Estimated by a model fitted to DFT

With surrogate HSE06, we obtain for Ge replacing an Al atom next to a Li_Al substitution in corundum (Al2O3) a charge-neutral pair binding energy of 5.53 eV. With ML-HSE06, we obtain for the Mn_Al-O_N pair in wurtzite AlN a neutral binding energy of 4.12 eV. With estimated HSE06, we obtain for the P_Hf-P_O complex in HfZrO4 (Pc) (an ordered alloy) a pair binding energy (P_Hf(+1) + P_O(+5) → P_Hf–P_O(+6)) of 1.51 eV. With ML-HSE06, we obtain for Y on Si's site next to interstitial O in α-quartz SiO2 a binding energy (positive if they attract) (Y_Si(-1) + O_i(-2) → Y_Si–O_i(-3)) of -0.79 eV. Calculations on Zn on Si's site next to interstitial Si in β-Si3N4 with surrogate HSE06 yield a pair binding energy at total charge -2 of 0.72 eV. Calculations on the nearest-neighbour pair of one Cl atom in place of a host O atom and Hf occupying one Zr site in monoclinic ZrO2 with ML-estimated HSE06 yield a binding energy (positive if they attract) (Cl_O(0) + Hf_Zr(0) → Cl_O–Hf_Zr(0)) of 0.09 eV. Calculations on the first-neighbour pair formed by the Al_Hf substitutional defect and Sr on the Hf sublattice in polar orthorhombic HfO2 with ML-HSE06 yield a fixed-charge binding energy for Al_Hf(-1) + Sr_Hf(0) → Al_Hf–Sr_Hf(-1) of 1.49 eV. Calculations on Si on Y's site next to Sr on Y's site in cubic Y2O3 with surrogate HSE06 yield a binding energy (positive if they attract) (Si_Y(+2) + Sr_Y(-1) → Si_Y–Sr_Y(+1)) of 0.83 eV.